Rough figures, taken from calculations and perturbed at random.

Q: What is the approximate DFT-r2SCAN free energy of segregation to grain boundaries for Te solute in Rh at 700 K? A: -1.07 eV.
We report the approximate DFT-r2SCAN free energy of segregation to grain boundaries for tin in hexagonal close-packed cobalt at 700 K as about -0.43 eV.
For barium in hexagonal close-packed cobalt at 600 K, approximate DFT-r2SCAN gives the free energy of segregation to grain boundaries as -1.6 eV.
As for In solute in Mo at 750 K, the free energy of segregation to grain boundaries with approximate DFT-r2SCAN comes out at about -0.94 eV.
In the approximate DFT-r2SCAN description of Br solute in Ag at 650 K, the free energy of segregation to grain boundaries is -0.7 eV.
The approximate DFT-r2SCAN free energy of segregation to grain boundaries for Zr in Ir at 750 K is -0.58 eV.
Next is Mn solute in Ni at 750 K, where approximate DFT-r2SCAN puts the free energy of segregation to grain boundaries at -0.1 eV.
Q: What is the approximate DFT-r2SCAN free energy of segregation to grain boundaries for Be solute in Cu at 400 K? A: about -0.54 eV.
Next is Re in Rh at 500 K, where approximate DFT-r2SCAN puts the free energy of segregation to grain boundaries at 0.02 eV.
Approximate DFT-r2SCAN free energy of segregation to grain boundaries for vanadium in hexagonal close-packed cobalt at 850 K: 0.08 eV.
The free energy of segregation to grain boundaries for Te solute in Al at 450 K, according to approximate DFT-r2SCAN, is about -1.10 eV.
If approximate DFT-r2SCAN is used for Ta solute in Ir at 650 K, the resulting free energy of segregation to grain boundaries is about 0.0 eV.
Estimated free energy of segregation to grain boundaries for C solute in Ir at 900 K (approximate DFT-r2SCAN): -1.30 eV.
For the free energy of segregation to grain boundaries of Ca solute in W at 700 K, approximate DFT-r2SCAN yields -1.69 eV.
For the free energy of segregation to grain boundaries for Tc solute in Ti at 850 K, the approximate DFT-r2SCAN value is -0.6 eV.
